Neural-network predictions for real and hypothetical materials

Q: What does ML-HSE06 hybrid DFT give for amorphous Si0.37Al0.34Ta0.29O1.486N0.326 (remark: a learned potential made the glass)?
A: The predicted band gap Eg including band-tail states is 3.9 eV.

Task: estimate the ML-r2SCAN meta-GGA result for zinc thioaluminate [Fd-3m, No. 227] (evaluated at temperature T = 300 K).
Answer: isotopically pure κph 12 W/m·K

Task: estimate the ML-r2SCAN+rVV10 result for a (10-10)-oriented surface of RePd3 [P-6m2, No. 187].
Answer: surface energy per unit area 2.2 J m-2

Task: estimate the ML-r2SCAN meta-GGA result for amorphous SiO2/HfO2 with an oxide layer of Hg, at 3.6×10¹⁴ cations/cm² (remark: a learned potential made the glass; this method failed a lab check; the HfO2 is largely crystalline).
Answer: ΔVth -0.66 V

Q: What does ML-HSE06 hybrid DFT give for BaCaAlAs2 [P1, No. 1]?
A: The predicted energy band gap is 0.6 eV.

Q: What does ML-HSE06 hybrid DFT give for amorphous Si0.51Y0.4La0.09O1.108N0.431 (remark: a learned potential made the glass)?
A: The predicted band gap Eg including band-tail states is 4.4 eV.

Task: estimate the ML-HSE06 hybrid DFT result for Mg3O2Se [P3m1, No. 156].
Answer: predicted energy band gap 2.3 eV

Q: What does ML-r2SCAN meta-GGA give for Ti3CTaN [P-3m1, No. 164]?
A: The unscreened plasma frequency is 2.9 eV.